Rough figures, taken from calculations and perturbed at random

{"formula": "wurtzite BeO", "case": "F_O defect", "xc": "approximate HSE06", "(−/+) charge transition level above the VBM [eV]": 8.24}
{"formula": "4H-SiC", "sg": "P63mc", "case": "Al on Si's site next to interstitial O", "xc": "approximate HSE06", "(0/+) charge transition level above the VBM [eV]": 0.7}
{"formula": "MgO", "sg": "Fm-3m", "case": "Ti on Mg's site next to a vacancy of O", "xc": "approximate HSE06", "(0/+) charge transition level above the VBM [eV]": 4.45}
{"formula": "diamond cubic Si", "case": "C_Si-H_i", "xc": "approximate HSE06", "(−/0) charge transition level above the VBM [eV]": 1.13}
{"formula": "ferroelectric orthorhombic HfO2", "case": "F_O-Ti_Hf", "xc": "approximate HSE06", "(−/0) charge transition level above the VBM [eV]": 4.99}
{"formula": "monoclinic ZrO2", "sg": "P2_1/c, no. 14", "case": "Al_Zr-Ta_Zr", "xc": "approximate HSE06", "(−/0) charge transition level above the VBM [eV]": 5.18}
{"formula": "rhombohedral LaAlO3", "case": "Hf_Al-V_O", "xc": "approximate HSE06", "(2+/3+) charge transition level above the VBM [eV]": 3.1}
{"formula": "zinc-blende InP", "sg": "F-43m, no. 216", "case": "Si_In-V_P", "xc": "approximate HSE06", "(2+/3+) charge transition level above the VBM [eV]": 0.08}
{"formula": "HfZrO4", "sg": "Pc, no. 7", "case": "La_Hf-H_i, ordered alloy phase", "xc": "approximate HSE06", "(0/+) charge transition level above the VBM [eV]": 1.34}
{"formula": "h-BN", "sg": "P63/mmc", "case": "O on N's site next to Si on B's site", "xc": "approximate HSE06", "(+/2+) charge transition level above the VBM [eV]": 2.45}
{"formula": "quartz (SiO2)", "sg": "P3_221, no. 154", "case": "C_O-V_O", "xc": "approximate HSE06", "remark": "C_O–v_O(-1) has rearranged away from the named sites; C_O–v_O(-2) has rearranged away from the named sites", "(2−/−) charge transition level above the VBM [eV]": 6.23}
{"formula": "α-Al2O3", "case": "F_O-Mg_Al", "xc": "approximate HSE06", "(2−/0) charge transition level above the VBM [eV]": 7.36}
{"formula": "hexagonal GeO2", "case": "V_Ge defect", "xc": "approximate HSE06", "remark": "v_Ge(-4) may not be converged; v_Ge can rearrange into a lower defect", "(4−/2−) charge transition level above the VBM [eV]": 4.65}
{"formula": "InGaZnO4", "sg": "P2/m, no. 10", "case": "W_In-Zn_Ga, ordered alloy phase", "xc": "approximate HSE06", "(+/2+) charge transition level above the VBM [eV]": 2.07}